Zn4As2O9 (P-3c1) / ML-r²SCAN / highest polar LO phonon frequency 756 cm^-1
Sr2SiO4 (strontium orthosilicate) (Fd-3m) / ML-r2SCAN+U and HSE06 / highest polar LO phonon frequency 910 cm^-1
Cd10Cu3O18Zn5 (Pbcm) / ML-r2SCAN and HSE06 / highest polar LO phonon frequency 623 cm^-1
Cd2Cl8Cs3K (P-3m1) / ML-r2SCAN and r2SCAN+rVV10 / highest polar LO phonon frequency 311 cm^-1
O23S2SiTa6 (P-1) / ML-r²SCAN / highest polar LO phonon frequency 1272 cm^-1
MnSeO4 (manganese selenate) (Imma) / ML-r2SCAN+U and HSE06 / highest polar LO phonon frequency 949 cm^-1
CdCl4Na2 (I4/mmm) / ML-r2SCAN+rVV10 and r2SCAN / highest polar LO phonon frequency 296 cm^-1
CsAlPoO4 (Pna21) / ML-r²SCAN / highest polar LO phonon frequency 903 cm^-1